## Sc3Ni6Sn5 in Immm
ML-DFT-r2SCAN results
volume-normalized absorption cross section of a small nanosphere in water (400–700 nm): 16.2 μm²/μm³

## FrSr2Dy2Pd intermetallic in No. 156
ML-DFT-r2SCAN results
volume-normalized absorption cross section of a small nanosphere in water (400–700 nm): 43.1 μm²/μm³

## LaAuPtZn intermetallic in No. 216
ML-DFT-r2SCAN results
volume-normalized absorption cross section of a small nanosphere in water (400–700 nm): 25.3 μm²/μm³

## SrLaAgSc intermetallic in No. 99
ML-DFT-r2SCAN results
volume-normalized absorption cross section of a small nanosphere in water (400–700 nm): 28.4 μm²/μm³

## Ni4AuMg5 intermetallic in No. 123
ML-DFT-r2SCAN results
volume-normalized absorption cross section of a small nanosphere in water (400–700 nm): 21.4 μm²/μm³

## Ni2PdGa2 intermetallic in No. 127
ML-DFT-r2SCAN results
volume-normalized absorption cross section of a small nanosphere in water (400–700 nm): 19.3 μm²/μm³

## NdIr4PdRu2 intermetallic in No. 8
ML-DFT-r2SCAN results
volume-normalized absorption cross section of a small nanosphere in water (400–700 nm): 9.7 μm²/μm³

## YZrPd2 intermetallic in No. 123
ML-DFT-r2SCAN results
volume-normalized absorption cross section of a small nanosphere in water (400–700 nm): 26.2 μm²/μm³

## La3Ga4Al2 intermetallic in No. 12
ML-DFT-r2SCAN results
volume-normalized absorption cross section of a small nanosphere in water (400–700 nm): 14.0 μm²/μm³

## LaPtY2 in I4/mmm
ML-DFT-r2SCAN results
volume-normalized absorption cross section of a small nanosphere in water (400–700 nm): 23.8 μm²/μm³

## LaHf2Ni9 intermetallic in No. 166
ML-DFT-r2SCAN results
volume-normalized absorption cross section of a small nanosphere in water (400–700 nm): 14.0 μm²/μm³

## Y2Ni3PtAu4 intermetallic in No. 115
ML-DFT-r2SCAN results
volume-normalized absorption cross section of a small nanosphere in water (400–700 nm): 18.4 μm²/μm³

## ScPt2Si (scandium platinum silicide) in No. 63
ML-DFT-r2SCAN results
volume-normalized absorption cross section of a small nanosphere in water (400–700 nm): 10.9 μm²/μm³

## W3GaSn3Ge2 (tungsten gallium tin germanide) in No. 5
ML-DFT-r2SCAN results
volume-normalized absorption cross section of a small nanosphere in water (400–700 nm): 7.33 μm²/μm³

## Mn5Pd6Zn intermetallic in No. 71
ML-DFT-r2SCAN results
volume-normalized absorption cross section of a small nanosphere in water (400–700 nm): 12.1 μm²/μm³

## ScMn2Si2 in I4/mmm
ML-DFT-r2SCAN results
volume-normalized absorption cross section of a small nanosphere in water (400–700 nm): 15.3 μm²/μm³